A machine-learned model estimated all of the following values to approximate the stated functional; they are not calculations or measurements. Some random noise has been added.

With ML-estimated HSE06 hybrid DFT, the complex binding energy for neutral pair from neutral constituents (positive means attraction) for the Ni–Ru complex ($\mathrm{Ni_{Si}}$–$\mathrm{Ru_{i}}$) in elemental silicon (Si) is 2.0 eV.
For a system consisting of the N-on-Si substitution at the plane of contact between tungsten digermanide (MoSi2 type) and silicon(110) (remark: an idealized interface), the ML-estimated r2SCAN meta-GGA solute segregation energy (energy with the dopant at its preferred interface site less that with it in the semiconductor) is about -1.7 eV.
The ML-estimated HSE06 hybrid DFT number for the complex binding energy (positive if bound) for neutral defects of a Se–Sn defect pair (Se_Sb–Sn_Ga) in GaSb-I is about 0.3 eV.
ML-estimated r2SCAN+rVV10 | an overlayer of chromium(110) on X2 oxyorthosilicate-type yttrium orthosilicate (001) with Zr at an areal density of 3.5 nm^-2 at the buried interface (remark: this method failed a lab check: a work of adhesion's change between two substrates) | relaxed adhesion energy (work per area to split the interface, minimized over which surface keeps the impurity) | 2.07 J/m²
The ML-estimated r2SCAN meta-GGA prediction for the relaxed film-substrate work of separation of zirconia(210) (polar orthorhombic hafnia type) coated with titanium aluminide (101), with 0.81 ML of H at the boundary (remark: not checked against measurements) is 1.04 J/m².
We consider an In_Ga-Cd_Ga pair in monoclinic gallia, for which the ML-estimated HSE06 hybrid DFT complex binding energy (energy cost of separating the pair) for neutral pair from neutral constituents is 0.25 eV.
System: TiO2-ended cubic perovskite-type barium titanate (001) coated with copper(001), with H at 0.31 monolayer coverage at the boundary (remark: not checked against measurements); functional: ML-estimated r2SCAN meta-GGA; separation energy per unit area (after relaxation, impurity kept on the side that minimizes the energy): about 0.7 J/m².
Next is the tin(100)/Co-ended FeSi-type cobalt monosilicide (111) junction incorporating 5.3e14 Zr atoms per square centimetre (remark: not checked against measurements), where ML-estimated r2SCAN meta-GGA puts the relaxed separation work at about 2.1 J/m².
With the ML-estimated r2SCAN meta-GGA functional, the segregation energy per atom (most stable interface position minus a position inside the semiconductor) for a single Pd interstitial at an interface site in the antimony (arsenic type)/SiGe(110) stack (remark: an idealized interface) works out to -1.17 eV.
Turning to the tin(100)/rock salt-type zirconium nitride (110) junction incorporating N at 0.85 monolayer coverage (remark: this method has passed no lab check, and failed one on pairs that react), the ML-estimated r2SCAN+rVV10 relaxed interfacial work of separation amounts to 1.5 J/m².
For a system consisting of Se on Te's site next to interstitial S in zinc-blende CdTe (F-43m), the ML-estimated HSE06 hybrid DFT Eb (positive = bound) for neutral pair from neutral constituents is 0.26 eV.
Q: What is the ML-estimated HSE06 hybrid DFT pair binding energy (energy cost of separating the pair) for neutral pair from neutral constituents for the complex formed by a substitutional hafnium impurity at the germanium site and a silicon vacancy defect (HfGe–VSi) in zinc blende Si<sub>0.5</sub>Ge<sub>0.5</sub> (No. 216, alloy in an ordered configuration)? A: 2.9 eV.
As for a tungsten–strontium defect pair (W_Si–Sr_Si) in zinc-blende SiGe (alloy in an ordered configuration), the binding energy (positive if they attract) (between neutral defects) with ML-estimated HSE06 hybrid DFT comes out at 0.9 eV.
